Estimates, from a fitted model

Columns: ML-estimated formation enthalpy [eV atom⁻¹]; ML-estimated atomic volume Ω [Å³]; ML-estimated melting point T_m [kelvin]; ML-estimated bulk modulus K [GPa]; ML-estimated Debye temperature θ_D [K]
HoMg2 | -0.11 25.6 1160 46 276
ordered Mg0.25Zn0.75 | -0.10 16.18 802 63 336
NbNiPt | -0.45 14.48 1806 230 345
CdHBr | -0.50 21.4 484 18 148
Sr3GaF9 | -3.84 14.41 1376 67 360
Rb2NaReCl6 | -1.71 27.8 764 20 171
molybdenum monoxide (MoO) | -1.40 11.21 1887 230 489
CsBiBr4 | -1.22 38.5 710 11 106
SmAsS4 | -1.03 23.9 1165 40 249
Pr2Pd2O7 | -2.07 12.64 1778 170 439
RbAgSe | -0.79 28.4 1096 28 176
Li2Ir | -0.22 13.41 1177 90 315
perovskite LuNdO3 | -3.82 14.17 2532 160 404
TlH3 | 0.32 14.58 368 19 159
Ti2Cl | -0.97 18.05 1536 66 380
NiSi0.9Al0.1 [Pnma] | -0.47 11.98 1285 170 490
TmLu3P4 | -1.69 21.4 2734 100 336
K2H2SeO5 | -1.42 14.63 664 23 268
NdBaO3 | -3.23 17.31 2233 100 334
CsY3IBr9Cl2 | -1.99 35.0 815 13 129
CaPt4 [Cmcm] | -0.53 17.67 1928 180 250
AgFe0.98Pd0.02S2 | -0.39 20.6 1124 59 223
AgClH2O | -0.82 13.67 503 29 197
Fe0.16Ni1.84P2S6 | -0.45 18.86 1059 32 238